{"compound": "a-TiO2-Al2O3 (molar ratio 86.4:13.6)", "method": "ML-r²SCAN", "remark": "a learned potential made the glass", "static dielectric constant": 24.3}